Sb2Se3(100) (Pnma) covered by K2SO4(100) (Pnma) by ML-r²SCAN+rVV10 (remark: this method failed a lab check) → interfacial work of separation 0.21 J/m²